## Ta₂Mg₄PN₅ in P2
ML-DFT (r2SCAN) results
electronic permittivity by r2SCAN: 8.2

## AgBi₂O₆P in P2₁
ML-DFT (r2SCAN) results
electronic permittivity by r2SCAN: 4.49

## Hg₄Be₂Y₃Cs₃Te₁₂ in P1̄
ML-r²SCAN and r²SCAN+rVV10 results
electronic permittivity: 7.23

## SbTeO₃Cl in P2₁/c
ML-r²SCAN and r²SCAN+rVV10 results
electronic permittivity: 4.47

## MoBa₂F₈ in C2/m
ML-hybrid DFT (HSE06) results
electronic permittivity: 2.28

## YScGe2O7 in C2
ML-hybrid DFT (HSE06) results
electronic permittivity: 3.28

## CuLuTe₂ in C2/m
ML-DFT (r2SCAN) results
electronic permittivity by r2SCAN: 10.6

## DyGaTeO6 in R3m
ML-hybrid DFT (HSE06) results
electronic permittivity: 3.56

## Sr4AgTa3O12 in P21/c
ML-r²SCAN+U and HSE06 results
electronic permittivity: 4.09

## Zn₃P₂S₈ in C2
ML-hybrid DFT (HSE06) results
electronic permittivity: 5.05

## Ta₆BaO₁₆ in Amm2
ML-r²SCANh results
electronic permittivity: 4.81

## Cu₃RaPoP₂O₁₂ in C2/m
ML-hybrid DFT (HSE06) results
electronic permittivity: 4.08